* CsPt2Se3 (#164), neutral missing Se atom, Se-rich limit: ML-DFT (r2SCAN) defect formation energy 2.69 eV
* Cu2KSe4V (#40), neutral missing Cu atom, Cu-rich limit: ML-DFT (r2SCAN) defect formation energy 1.08 eV
* AgCu3F14Sn2 (#15), neutral missing Ag atom, Ag-rich limit: ML-DFT (r2SCAN) defect formation energy 0.48 eV
* Hf2MoCu (Fm-3m), neutral Hf vacancy, Hf-rich: ML-DFT (r2SCAN) defect formation energy 2.90 eV
* Bi2O6W (#41), neutral missing Bi atom, Bi-rich limit: ML-DFT (r2SCAN) defect formation energy 6.32 eV
* Bi2Cl9Cs3 (#164), neutral missing Cs atom, Cs-rich limit: ML-r2SCAN+rVV10 defect formation energy 5.47 eV
* Y3Cu9Al2 (Immm), neutral Cu vacancy, Cu-rich: ML-r2SCAN+rVV10 defect formation energy 0.99 eV
* Fe2Ge2Sr (#139), neutral missing Fe atom, Fe-rich limit: ML-DFT (r2SCAN) defect formation energy 0.80 eV
* Hf7O16Si (#7), neutral missing O atom, O-rich limit: ML-DFT (r2SCAN) defect formation energy 6.24 eV
* Al3Ca2Ni2 (#12), neutral missing Al atom, Al-rich limit: ML-DFT (r2SCAN) defect formation energy 2.38 eV
* O5Pb3Ti (#59), neutral missing Pb atom, Pb-rich limit: ML-DFT (r2SCAN) defect formation energy 4.23 eV
* HgMgO7Ta2 (#74), neutral missing O atom, O-rich limit: ML-hybrid DFT (HSE06) defect formation energy 2.22 eV
* C2Nb4NiS4 (#10), neutral missing S atom, S-rich limit: ML-r2SCAN+rVV10 defect formation energy 2.98 eV
* Er (#225), neutral vacancy, Er-rich limit: ML-DFT (r2SCAN) defect formation energy 1.78 eV
* Cl2F2Np (#2), neutral missing Cl atom, Cl-rich limit: ML-DFT (r2SCAN) defect formation energy 2.44 eV
* MgNiSi (#2), neutral missing Mg atom, Mg-rich limit: ML-DFT (r2SCAN) defect formation energy 1.61 eV
* Pr4Au5Ge6 (Cmc21), neutral Au vacancy, Au-rich: ML-DFT (r2SCAN) defect formation energy 0.97 eV
* Nb2WB2 (P4/mbm), neutral W vacancy, W-rich: ML-DFT (r2SCAN) defect formation energy 2.98 eV
* Al4O7Sr (#62), neutral missing O atom, O-rich limit: ML-DFT (r2SCAN) defect formation energy 6.20 eV
* Cu4O4STe (#1), neutral missing S atom, S-rich limit: ML-DFT (r2SCAN) defect formation energy 1.28 eV
* In2O2Te (#139), neutral missing O atom, O-rich limit: ML-DFT (r2SCAN) defect formation energy 3.47 eV
* Ag2La2O5 (#12), neutral missing Ag atom, Ag-rich limit: ML-DFT (r2SCAN) defect formation energy 0.72 eV
* Br6Fr4Sn (#167), neutral missing Br atom, Br-rich limit: ML-r2SCAN+rVV10 defect formation energy 3.43 eV
* Y2SiSe (I41/amd), neutral Se vacancy, Se-rich: ML-r2SCAN+rVV10 defect formation energy 4.93 eV
* CoGe2La3 (#59), neutral missing La atom, La-rich limit: ML-DFT (PBEsol) defect formation energy 2.41 eV
* CdIn2SiTe4 (I-42m), neutral Te vacancy, Te-rich: ML-DFT (r2SCAN) defect formation energy 1.79 eV
* IrMn2O6 (#162), neutral missing O atom, O-rich limit: ML-DFT (r2SCAN) defect formation energy 3.30 eV
* CoO14S2Te2Y2 (#2), neutral missing Te atom, Te-rich limit: ML-DFT (r2SCAN) defect formation energy 5.42 eV
* Sc2SeSn (#141), neutral missing Se atom, Se-rich limit: ML-r2SCAN+rVV10 defect formation energy 4.74 eV
* Li2MgO8W2 (#2), neutral missing Mg atom, Mg-rich limit: ML-DFT (r2SCAN) defect formation energy 9.91 eV
* PrRhScY (#216), neutral missing Sc atom, Sc-rich limit: ML-DFT (r2SCAN) defect formation energy 0.94 eV
* NbNi4 (I4/m), neutral Nb vacancy, Nb-rich: ML-DFT (r2SCAN) defect formation energy 3.55 eV